Crystal & Functional & Remark & per-atom formation energy [eV per atom] \\
\hline
Ge-Se-Si glass (22 at.% Se and 11 at.% Si, balance Ge) & ML-r²SCAN+rVV10 & a learned potential made the glass & 0.05 \\